These calculated values have been blurred a little, so none is exact.

The predicted impurity segregation energy from the bulk for Sb substituting for Si in plane 1 of the amorphous Ti0.50(Si,Ge)0.50 contact interface with Si0.5Ge0.5 (site 5, 4 Ti and 2 Si neighbors, wide sample 4), using approximate r2SCAN (VASP, relaxed), is -0.90 eV.
Entry for the selenium dopant occupying germanium site 3 in atomic plane 3, surrounded by 1 Ti, 1 Ge and 2 Si atoms, in sample 3 of the interface between Si0.5Ge0.5 and amorphous Ti0.62(Si,Ge)0.38: approximate r2SCAN (Ansatz, on VASP's structure) impurity segregation energy from the bulk = about -2.02 eV.
The approximate r2SCAN (VASP, relaxed) number for the impurity segregation energy from the bulk of In for Si in plane 2 (site 1, with 4 Si as neighbours) at a contact of amorphous Mo0.33Si0.67 on Si, sample 1 is -0.8 eV.
Based on approximate HSE06 (VASP, unrelaxed), the impurity segregation energy from the bulk for P_Si at the a-Ti0.50Si0.50/Si contact (plane 3, site 1, 4 Si neighbours, wide sample 1) is estimated at about -0.3 eV.
Method: approximate HSE06+SOC; property: impurity segregation energy from the bulk; structure: Sb substituting for Si in plane 3 (site 3, 4 Si neighbors) at the a-Ni0.50Si0.50/Si interface, sample 4; value: about -1.0 eV.
Approximate r2SCAN (Ansatz, on VASP's structure) predicts the impurity segregation energy from the bulk for the C-doped a-Ti0.50(Si,Ge)0.50/Si0.5Ge0.5 junction (dopant in place of Ge at film site 1, adjacent to 5 Ti and 1 Ge, sample 13) to be -0.8 eV.
